Estimates, from a fitted model

For each compound: ML-estimated formation enthalpy per atom [eV/atom]; ML-estimated volume modulus [GPa]; ML-estimated volume per atom V₀ [Å³/atom]; ML-estimated room-temperature thermal conductivity [W/mK]
Pd₃Rh | 0.04 203 14.47 70
Mn2TiAl | -0.39 115 14.15 16.8
KBr₂N | -0.87 11.9 29.8 0.86
YHf | -0.07 62 27.2 16.9
ZrGe₃ | -0.53 109 17.95 24.6
GdO2 | -3.28 160 13.23 5.3
Cs2NaBCl6 [Fm-3m] | -1.92 17.6 28.2 0.57
EuSn₆ [Fddd, orthorhombic] | -0.33 47.2 27.4 14.5